Calculated results with some random noise added

CaF2 (Fm-3m), Ni(i)(0), fluorite-type by approximate HSE06 => hopping barrier for long-range diffusion (in all three dimensions) 0.73 eV
bcc Nb, vacancy-assisted Pt on Nb sites (with V_Nb) by approximate r2SCAN => migration barrier (in all three dimensions) 1.42 eV
MgO (Fm-3m), mobile interstitial P with charge +3, rock-salt by approximate r2SCAN => migration energy (in all three dimensions) 2.38 eV
WS2 (P63/mmc), interstitial As diffusion, bulk 2H, charge +1, unpaired electrons: 2 by approximate HSE06 (remark: r2SCAN's barrier changed by -0.22 eV from the smaller supercell to the larger, so it may not be converged in the cell's size) => migration barrier (within the (0 0 1) plane) 0.44 eV
GaN (P63mc), B migration by the interstitial mechanism, wurtzite, charge +1 by approximate HSE06 => rate-limiting migration barrier (within the (0 0 1) plane) 1.58 eV
zinc-blende GaAs, +2 state of Mn_int, unpaired electrons: 5 by approximate r2SCAN => migration barrier (in all three dimensions) 0.28 eV
GaSb, mobile interstitial Be carrying total charge +2, zinc-blende by approximate r2SCAN (remark: r2SCAN's barrier changed by +0.40 eV from the smaller supercell to the larger, so it may not be converged in the cell's size) => kinetic barrier to long-range diffusion (in all three dimensions) 0.26 eV
AlAs, In_i in the +1 charge state, zinc-blende by approximate r2SCAN => kinetic barrier to long-range diffusion (in all three dimensions) 0.45 eV
AlN (P63mc), Mn migration by the interstitial mechanism, wurtzite, charge +2, unpaired electrons: 5 by approximate r2SCAN => activation energy for migration (within the (0 0 1) plane) 1.27 eV
GaP, interstitial Ca atoms carrying total charge +2, zinc-blende by approximate r2SCAN => hopping barrier for long-range diffusion (in all three dimensions) 1.48 eV
CdTe (F-43m), interstitially diffusing W with charge +1, zinc-blende, unpaired electrons: 3 by approximate r2SCAN (remark: The search reached its limit of time before it had tried every likely hop, so a lower path is likelier than usual; If the spin changes on the way, to 5 unpaired electrons, the barrier in r2SCAN could be as low as 0.75 eV) => migration barrier (in all three dimensions) 1.25 eV
3C-SiC, mobile interstitial Co in the +1 charge state, unpaired electrons: 2 by approximate r2SCAN => migration enthalpy (in all three dimensions) 2.49 eV